These calculated values have been blurred a little, so none is exact

formula  space group  system  theory  remark  result
3C-silicon carbide  -  vanadium diffusing interstitially, doubly positive, unpaired electrons: 3  approximate HSE06  If the spin changes on the way, to 1 unpaired electrons, the barrier in r2SCAN could be as low as 2.49 eV; If the spin changes on the way, to 1 unpaired electrons, the barrier in HSE06 could be as low as 2.58 eV  migration barrier for 3D percolation 2.73 eV
CaF2  -  +4 state of Si atom at an interstitial site, fluorite-type  approximate HSE06  8 of the search's elastic bands or relaxations gave no result, which could hide a lower path; r2SCAN's barrier changed by -0.53 eV from the smaller supercell to the larger, so it may not be converged in the cell's size; Not every hop of the path was converged in the final supercell; The lowest form's or the saddle's largest moves, in the smaller cell and then in HSE06, add up to over 0.8 Å, so HSE06's value is less sure  kinetic barrier to long-range diffusion (in all three dimensions) 1.37 eV
ZrO2  P21/c  vacancy-assisted S on O sites (with V_O) with charge +2, monoclinic  approximate HSE06  -  migration barrier (within the (1 0 0) plane) 2.28 eV
bulk hexagonal BN  -  Cl atom at an interstitial site in the -1 charge state  approximate HSE06  -  migration barrier (within the (0 0 1) plane) 0.01 eV